Crystal & Space group & Theory & Reflectance (650 nm) [%] \\
\hline
tetragonal K5 Mn1 Rh1 Sn2 Te2 & #99 & ML-r2SCAN+rVV10 & 29.2 \\